Surrogate-model predictions

- PbSb₂O₆ (10-11) deposited on BaMoO₄ (101): ML-r2SCAN+rVV10 separation work 0.81 J m-2